Machine-learning estimates, not calculations

When gadolinium orthogallate (001) on a Si3Ge(112) [diamond structure (110)] substrate is calculated with ML-estimated r²SCAN+rVV10, the W_sep is 2.09 J/m^2. We ran ML-estimated r²SCAN+rVV10 on cerium(001) deposited on B-terminated molybdenum diboride (0001) (remark: this method has passed no lab check, and failed one on pairs that react) and found that its W_sep is 4.17 J/m^2. When I41/a BaMoO4(001) on P63/mmc InGaO3(0001) is calculated with ML-estimated r²SCAN+rVV10, the W_sep is 0.66 J/m^2. We ran ML-estimated r²SCAN+rVV10 on titanium nitride (001) deposited on Sn-terminated calcium stannate (010) (remark: this method failed a lab check: a work of adhesion's change between two substrates) and found that its W_sep is 2.25 J/m^2. We ran ML-estimated r²SCAN+rVV10 on Ta2Se3(10-1) on a Nb2Se(100) substrate and found that its W_sep is 1.07 J/m^2. When magnesium(0001) on a platinum(100) substrate is calculated with ML-estimated r²SCAN+rVV10, the W_sep is 4.49 J/m^2. We ran ML-estimated r²SCAN+rVV10 on rhodium monotelluride (10-10) on a Zr5Si3(10-10) substrate and found that its W_sep is 2.75 J/m^2. When titanium nickel tin (100) on a lead zirconate (001) substrate is calculated with ML-estimated r²SCAN+rVV10, the W_sep is 1.63 J/m^2. We ran ML-estimated r²SCAN+rVV10 on Pm-3n V3Sb(110) on Pbca HfO2(001) (remark: this method failed a lab check: work of separation) and found that its W_sep is 3.09 J/m^2. When Fm-3m Fe3Al(100) on Fm-3m Ba2MgWO6(100) is calculated with ML-estimated r²SCAN+rVV10 (remark: this method failed a lab check: work of separation), the W_sep is 3.15 J/m^2. We ran ML-estimated r²SCAN+rVV10 on V3B4(112) on a Ti2GaC(0001) substrate and found that its W_sep is 5.13 J/m^2. We ran ML-estimated r²SCAN+rVV10 on lutetium monosulfide (100) on a cadmium(0001) substrate and found that its W_sep is 1.06 J/m^2. We ran ML-estimated r²SCAN+rVV10 on P-421m BaTe3(001) on Pca21 ZrO2(100) and found that its W_sep is 0.47 J/m^2. We ran ML-estimated r²SCAN+rVV10 on ThIr5(0001) on an YRh2(111) substrate and found that its W_sep is 5.86 J/m^2. We ran ML-estimated r²SCAN+rVV10 on holmium(10-10) on a scandium digermanide (010) substrate and found that its W_sep is 3.19 J/m^2. We ran ML-estimated r²SCAN+rVV10 on thulium(0001) on an yttrium oxyorthogermanate (20-1) substrate (remark: this method failed a lab check: work of separation) and found that its W_sep is 2.41 J/m^2. When P63/mmc Ti2AlC(0001) on Fm-3m PaN(111) is calculated with ML-estimated r²SCAN+rVV10, the W_sep is 3.52 J/m^2. We ran ML-estimated r²SCAN+rVV10 on YbIn(110) on a Ti6Ge5(110) substrate and found that its W_sep is 2.27 J/m^2. We ran ML-estimated r²SCAN+rVV10 on lithium orthoniobate (100) on an InGaAs2(001) [zincblende (100)] substrate and found that its W_sep is 0.67 J/m^2. When nickel(001) deposited on Si-terminated titanium silicon carbide (0001) is calculated with ML-estimated r²SCAN+rVV10 (remark: this method has passed no lab check, and failed one on pairs that react), the W_sep is 5.14 J/m^2. When Ti3InN(100) on a Sr2In2O5(100) substrate is calculated with ML-estimated r²SCAN+rVV10 (remark: this method failed a lab check: work of separation), the W_sep is 4.87 J/m^2. We ran ML-estimated r²SCAN+rVV10 on erbium antimonide (100) on a CuBSe2(101) substrate (remark: this method failed a lab check: work of separation) and found that its W_sep is 0.93 J/m^2. We ran ML-estimated r²SCAN+rVV10 on YCo5(0001) on a titanium nitride (100) substrate and found that its W_sep is 2.74 J/m^2. When LaZn(100) on a niobium ditelluride (20-1) substrate is calculated with ML-estimated r²SCAN+rVV10, the W_sep is 1.88 J/m^2.